Surrogate-model predictions

HfO2 (Pca21), interstitial Cu next to interstitial Ni; estimated HSE06; binding energy E_b (energy cost of separating the pair) for Cu_i (q = -1) + Ni_i (q = 0) ⇌ (Cu_i-Ni_i) (q = -1): 0.74 eV
4H-silicon carbide, Cl on the C site paired with Co on the C site; ML-estimated HSE06; binding energy E_b (energy cost of separating the pair) for Fermi level at the valence band maximum: -1.74 eV
2H-tungsten diselenide, Zr on the W site paired with a Mn interstitial defect; ML-HSE06 (remark: shallow levels aren't counted); (+/0) thermodynamic transition level above the valence band edge: 0.88 eV
BAs (F-43m), Hf migration by the vacancy mechanism, zinc-blende, on B's site, paired with a vacancy of B, charge +1; ML-r2SCAN; migration barrier: 3.88 eV